U5Ge3Te [P21/c], (010) surface by ML-DFT-r2SCAN → surface energy 1.03 J/m2
diholmium trisulfide [Fddd] by ML-r2SCAN+rVV10 → hole mass 1.04 m_e
GaSb/In0.5625Al0.4375As on In0.75Al0.25As(001) by ML-HSE06 with spin–orbit coupling (remark: this method failed a lab check) → hole barrier from the first layer into the second 0.94 eV
wakefieldite-(Nd) (neodymium orthovanadate), (100)-oriented surface, from the bulk band edges by ML-DFT-HSE06 (remark: 4f levels left out) → ionization energy 8.56 eV